Estimates, from a fitted model

For each compound: ML-estimated thermal conductivity [W/(m K)]; ML-estimated elastic modulus [GPa]; ML-estimated bulk modulus [GPa]; ML-estimated volume per atom [Å³ per atom]; ML-estimated modulus of rigidity [GPa]
Mg2Ge0.9Si0.1 | 4.26 103 54 21.7 46
SrSnAs2 (space group I-42d) | 1.92 49.0 44.7 28.7 19
CeTeH (space group P63/mmc, #194) | 2.49 97 58 22.6 39
SrN3 | 2.61 55 43.5 15.59 22
LaPS4 (space group I41/acd, #142) | 1.67 49.3 44.9 24.2 19
Ba2Mg4Sn3 | 2.08 63 36.1 29.8 27
Pr2Ti2O7 | 1.76 218 169 12.41 80
CsAs6S8Br3 | 0.83 21.3 13.0 27.0 9